Properties predicted by machine learning for possibly hypothetical materials:

Calculations on NaSmS2 in R-3m with ML-r²SCAN yield a mean longitudinal optical phonon energy of 36.8 meV.
Calculations on Mg$_{2}$AlSbO$_{6}$ in R3, rhombohedral with ML-r²SCAN yield a mean longitudinal optical phonon energy of 87.2 meV.
With ML-r²SCAN, we obtain for ordered BeGeSb$_{1.5}$P$_{0.5}$ in C2, monoclinic a mean longitudinal optical phonon energy of 37.1 meV.
With ML-r²SCAN, we obtain for LiLa$_{8}$V$_{4}$Ag$_{3}$S$_{24}$ in P$\bar{1}$, triclinic a mean longitudinal optical phonon energy of 26.2 meV.
Calculations on barium zinc fluoride in I4$_{1}$/a, tetragonal with ML-r²SCAN yield a mean longitudinal optical phonon energy of 32.5 meV.
Calculations on KU$_{2}$Tl$_{7}$Se$_{10}$ in P2$_{1}$, monoclinic with ML-r²SCAN+rVV10 and r²SCAN yield a mean longitudinal optical phonon energy of 13.1 meV.
Calculations on brüggenite (Ca(IO$_{3}$)$_{2}$·H$_{2}$O) with ML-r²SCAN yield a mean longitudinal optical phonon energy of 48.1 meV.
With ML-r²SCAN, we obtain for CdCaO$_{2}$ in Pmn2$_{1}$, orthorhombic a mean longitudinal optical phonon energy of 61.1 meV.